Learned estimates of DFT results for possibly hypothetical materials

[ML-r2SCAN meta-GGA] Sr₂P₂O₇ (P2₁/c), neutral O-site vacancy, μ_O at the O-rich limit: defect formation energy = 4.56 eV
[ML-r2SCAN meta-GGA] SrMgB₂O₅ (P2₁/c): static dielectric constant κ = 7.7
[ML-DFT (PBEsol)] Ca2InN (P63/mmc), (10-12) surface: surface energy per unit area = 0.66 J/m2
[ML-r²SCAN+U] Ba3Sc2O8 (R-3m): shear modulus = 32.9 GPa